Neural-network predictions for possibly hypothetical materials.

With ML-r2SCAN, we obtain for CuOs on amorphous ZrO2 with 7 O/nm² between them (remark: a learned potential made the glass) a work of adhesion Wad for rigid separation of 2.49 J m⁻².
With ML-r2SCAN, we obtain for the NiHf–Al2O3 interface (remark: a learned potential made the glass) a work of adhesion Wad for rigid separation of 3.05 J m⁻².
With ML-r2SCAN, we obtain for the Ta3La–ZrO2 interface (remark: a learned potential made the glass) a work of adhesion Wad for rigid separation of 2.95 J m⁻².
Calculations on the crystalline Ta3AlN4–ZrO2 interface with ML-r2SCAN (remark: a learned potential made the glass) yield a work of adhesion Wad for rigid separation of 2.29 J m⁻².
Calculations on the Cr3Zr–Al2O3 interface with ML-r2SCAN (remark: a learned potential made the glass) yield a work of adhesion Wad for rigid separation of 2.98 J m⁻².
Calculations on the crystalline Hf3NbC4–HfO2 interface with ML-r2SCAN (remark: a learned potential made the glass) yield a work of adhesion Wad for rigid separation of 1.91 J m⁻².
Calculations on the Ru3Ir–ZrO2 interface, with 2 interfacial O atoms per nm² with ML-r2SCAN (remark: a learned potential made the glass) yield a work of adhesion Wad for rigid separation of 2.18 J m⁻².
With ML-r2SCAN, we obtain for the MgPd–SiO2 interface (remark: a learned potential made the glass) a work of adhesion Wad for rigid separation of 1.14 J m⁻².
Calculations on BeMn on amorphous HfO2 with ML-r2SCAN (remark: a learned potential made the glass) yield a work of adhesion Wad for rigid separation of 3.03 J m⁻².
Calculations on the crystalline MoTaN2–Al2O3 interface with ML-r2SCAN (remark: a learned potential made the glass) yield a work of adhesion Wad for rigid separation of 1.25 J m⁻².
With ML-r2SCAN, we obtain for crystalline TiWC2 on amorphous ZrO2 (remark: a learned potential made the glass) a work of adhesion Wad for rigid separation of 1.63 J m⁻².
Calculations on the largely disordered Tl3Ni–HfO2 interface with ML-r2SCAN (remark: a learned potential made the glass) yield a work of adhesion Wad for rigid separation of 0.43 J m⁻².
Calculations on largely disordered AlTl on amorphous Al2O3 with ML-r2SCAN (remark: a learned potential made the glass) yield a work of adhesion Wad for rigid separation of 1.09 J m⁻².
With ML-r2SCAN, we obtain for the Ir3Ta–HfO2 interface, with 4.5 interfacial O atoms per nm² (remark: a learned potential made the glass) a work of adhesion Wad for rigid separation of 3.33 J m⁻².
Calculations on crystalline OsAlN2 on amorphous HfO2 with 4.5 O/nm² between them with ML-r2SCAN (remark: a learned potential made the glass) yield a work of adhesion Wad for rigid separation of 4.41 J m⁻².
With ML-r2SCAN, we obtain for crystalline V3Ru on amorphous Al2O3 (remark: a learned potential made the glass) a work of adhesion Wad for rigid separation of 2.98 J m⁻².
With ML-r2SCAN, we obtain for the crystalline VZrC2–ZrO2 interface (remark: a learned potential made the glass) a work of adhesion Wad for rigid separation of 1.83 J m⁻².
Calculations on the Cd3W–HfO2 interface with ML-r2SCAN (remark: a learned potential made the glass) yield a work of adhesion Wad for rigid separation of 0.75 J m⁻².
Calculations on crystalline Ni3Ru on amorphous Al2O3 with 2 O/nm² between them with ML-r2SCAN (remark: a learned potential made the glass) yield a work of adhesion Wad for rigid separation of 1.61 J m⁻².
Calculations on the Cu3W–Al2O3 interface with ML-r2SCAN (remark: a learned potential made the glass) yield a work of adhesion Wad for rigid separation of 1.17 J m⁻².
With ML-r2SCAN, we obtain for the AlSi–Al2O3 interface (remark: a learned potential made the glass) a work of adhesion Wad for rigid separation of 2.01 J m⁻².
With ML-r2SCAN, we obtain for the crystalline Tc3Zr–Al2O3 interface (remark: a learned potential made the glass) a work of adhesion Wad for rigid separation of 3.11 J m⁻².
With ML-r2SCAN, we obtain for the crystalline Ta3Al–HfSiO4 interface (remark: a learned potential made the glass) a work of adhesion Wad for rigid separation of 2.33 J m⁻².
Calculations on Ir3Ti on amorphous HfO2 with ML-r2SCAN (remark: a learned potential made the glass) yield a work of adhesion Wad for rigid separation of 2.60 J m⁻².